# Surrogate-model predictions for known or invented materials (not calculations)

the Mo<sub>3</sub>P/4H-SiC (0001) metal-semiconductor junction was studied in ML-r²SCAN with HSE06 band edges (remark: this method failed a lab check), where its φ<sub>Bn</sub> equals 1.09 eV.